Output of a DFT surrogate for known or invented materials.

compound & symmetry & functional & result \\
\hline
Na(NH3)2NH2 & C2221 & ML-r2SCAN+rVV10 and r2SCAN & maximum thin-film energy harvesting figure of merit 0.28 GPa \\
DyPtAs & Pnma & ML-r²SCAN & reflectivity for light of wavelength 450 nm 46.2 % \\
Li3Nb3O6(ScO3)2 & P31m & ML-r²SCAN & largest effective transverse piezoelectric coefficient of a clamped film 2.22 C/m² \\
Ta2VFe3Si6 & Immm & ML-r²SCAN & average speed of sound 4.45 km/s \\